Properties predicted by machine learning for real and hypothetical materials (not first-principles results).

We ran ML-HSE06 hybrid DFT on K on Ba's site in BaMg3TiN4 (space group Cm) (remark: further charges may be stable) and found that its transition level above valence band (0/-1) is 0.42 eV. When an O interstitial (Oᵢ) in Ba₃NpHf₂O₉ (space group P3̄m1, trigonal) is calculated with ML-HSE06 hybrid DFT (remark: further charges may be stable), the transition level above valence band (0/-1) is 1.49 eV. When a P-on-S substitution (P_S) in KTbS₂ (space group R3̄m, rhombohedral) is calculated with ML-r2SCAN+rVV10 with HSE06 band edges (remark: further charges may be stable; 4f levels left out), the transition level above valence band (0/-1) is 1.30 eV. When a Nb-on-Mo substitution (Nb_Mo) in P-phase Cu₂MoS₄ is calculated with ML-r2SCAN+rVV10 with HSE06 band edges (remark: further charges may be stable), the transition level above valence band (0/-1) is 0.56 eV. We ran ML-r2SCAN with HSE06 band edges on an O interstitial (Oᵢ) in PdN₆O₁₄ (space group P2₁/c, monoclinic) (remark: further charges may be stable) and found that its transition level above valence band (0/-1) is 2.09 eV. We ran ML-HSE06 hybrid DFT on a N-on-Se substitution (N_Se) in Ag₂GaAlSe₄ (space group I4̄, tetragonal) (remark: further charges may be stable) and found that its transition level above valence band (0/-1) is 0.21 eV. We ran ML-HSE06 hybrid DFT on a vanadium-on-Cu substitution in BaCu₂Se₂ (space group Pnma, orthorhombic) (remark: further charges may be stable) and found that its transition level above valence band (0/-1) is 1.60 eV. We ran ML-DD-RSH-CAM on a F-on-O substitution (F_O) in SBr₂O₆ (space group C2/c, monoclinic) (remark: further charges may be stable) and found that its transition level above valence band (0/-1) is 3.05 eV. When N on S's site in Ga2S3 (space group Imm2) is calculated with ML-r2SCAN with HSE06 band edges (remark: further charges may be stable), the transition level above valence band (0/-1) is 0.56 eV. We ran ML-HSE06 hybrid DFT on the Te vacancy (V_Te) in MgAl₂Ga₈Te₆Se₆ (space group I4̄, tetragonal) (remark: further charges may be stable) and found that its transition level above valence band (0/-1) is 1.18 eV. When a Sb-on-In substitution (Sb_In) in Na₂ScInSe₄ (space group P2/m, monoclinic) is calculated with ML-r2SCAN with HSE06 band edges (remark: further charges may be stable), the transition level above valence band (0/-1) is 1.33 eV. When a Si-on-P substitution (Si_P) in Be₃P₂ (space group I4̄2d, tetragonal) is calculated with ML-HSE06 hybrid DFT (remark: further charges may be stable), the transition level above valence band (0/-1) is 0.25 eV. We ran ML-r2SCAN+rVV10 with HSE06 band edges on a P-on-Se substitution (P_Se) in ZnIn₂TeSe₃ (space group P1, triclinic) (remark: further charges may be stable) and found that its transition level above valence band (0/-1) is 0.54 eV. When Nb on K's site in CuKSeTe (space group Cc) is calculated with ML-r2SCAN with HSE06 band edges (remark: further charges may be stable), the transition level above valence band (0/-1) is 0.91 eV. When a Cl-on-O substitution (Cl_O) in SnMoO₄ (space group I4₁/a, tetragonal) is calculated with ML-HSE06 hybrid DFT (remark: further charges may be stable), the transition level above valence band (0/-1) is 2.28 eV. We ran ML-r2SCAN+rVV10 with HSE06 band edges on an O-on-F antisite defect (O_F) in ScOF (space group Pmmn, orthorhombic) (remark: further charges may be stable) and found that its transition level above valence band (0/-1) is 1.53 eV. When a Ga-on-Hf substitution (Ga_Hf) in HfW₃Se₃S₅ (space group P2₁/m, monoclinic) is calculated with ML-DD-RSH-CAM (remark: further charges may be stable), the transition level above valence band (0/-1) is 0.31 eV. When O on Si's site in Os2Si3 (space group Pbcn) is calculated with ML-DD-RSH-CAM (remark: further charges may be stable), the transition level above valence band (0/-1) is 0.97 eV. We ran ML-HSE06 hybrid DFT on Se vacancy in SeN2S2 (space group C2/m) (remark: further charges may be stable) and found that its transition level above valence band (0/-1) is 1.26 eV. We ran ML-r2SCAN with HSE06 band edges on an Al-on-Si antisite defect (Al_Si) in Ca₂Al₄Si₅O₁₈ (space group Cccm, orthorhombic) (remark: further charges may be stable) and found that its transition level above valence band (0/-1) is 2.02 eV. We ran ML-DD-RSH-CAM on a N interstitial (Nᵢ) in SrCa₄Cu₂N₄ (space group P4/ncc, tetragonal) (remark: further charges may be stable) and found that its transition level above valence band (0/-1) is 1.53 eV. When N vacancy in Al7In4N11 (space group Pm) is calculated with ML-HSE06 hybrid DFT (remark: further charges may be stable), the transition level above valence band (0/-1) is 3.11 eV. When a Ti-on-Al substitution (Ti_Al) in YMgAlSe₄ (space group Imma, orthorhombic) is calculated with ML-r2SCAN+rVV10 with HSE06 band edges (remark: further charges may be stable), the transition level above valence band (0/-1) is 1.65 eV. When a Ge-on-Sb substitution (Ge_Sb) in LaSb₃S₆ (space group R3̄m, rhombohedral) is calculated with ML-r2SCAN+rVV10 with HSE06 band edges (remark: further charges may be stable), the transition level above valence band (0/-1) is 0.41 eV. We ran ML-HSE06 hybrid DFT on Zn on Ga's site in Ga2SiSe (space group I-42d) (remark: further charges may be stable) and found that its transition level above valence band (0/-1) is 0.30 eV. When Mg on In's site in InP (space group P63mc) is calculated with ML-HSE06 hybrid DFT (remark: further charges may be stable), the transition level above valence band (0/-1) is 0.05 eV. When the As vacancy (V_As) in ZnSnAsP (space group I2₁2₁2₁, orthorhombic) is calculated with ML-r2SCAN+rVV10 with HSE06 band edges (remark: further charges may be stable), the transition level above valence band (0/-1) is 0.65 eV. When Ga vacancy in Ni2GaSeS2 (space group P1) is calculated with ML-DD-RSH-CAM (remark: further charges may be stable), the transition level above valence band (0/-1) is 0.50 eV. We ran ML-r2SCAN with HSE06 band edges on an Al-on-Ga substitution (Al_Ga) in InGaN₂ (space group I4̄2d, tetragonal) (remark: further charges may be stable) and found that its transition level above valence band (0/-1) is 2.34 eV. We ran ML-r2SCAN+rVV10 with HSE06 band edges on the Be vacancy (V_Be) in BeSi₂Sb₂ (space group I4̄, tetragonal) (remark: further charges may be stable) and found that its transition level above valence band (0/-1) is 0.10 eV. We ran ML-r2SCAN+rVV10 with HSE06 band edges on the Zn vacancy (V_Zn) in Zn₂Co₄SiTe₈N (space group I23, cubic) (remark: further charges may be stable) and found that its transition level above valence band (0/-1) is 0.19 eV. When the Nb vacancy (V_Nb) in MgZrNb₂O₈ (space group P2, monoclinic) is calculated with ML-HSE06 hybrid DFT (remark: further charges may be stable), the transition level above valence band (0/-1) is 2.08 eV.